formula	symmetry	system	functional	remark	result
glassy Mg0.56C0.2O0.05H0.19 (1.960 g/cc)	-	-	ML-r²SCAN+rVV10	a learned potential made the glass	per-atom formation energy -0.22 eV per atom
La15RuO16Se4Cu8	Pmm2	-	ML-r²SCAN	-	bulk elastic modulus 92 GPa
intermetallic Co2Zn5	P31	interchange of one Zn atom and one Co atom, charge: 0	ML-r²SCAN	-	formation energy of a pair of neighbouring anti-site defects 0.03 eV
Ca6ZnIn	I4/mmm	-	ML-r²SCAN	-	free-carrier plasma frequency 3.62 eV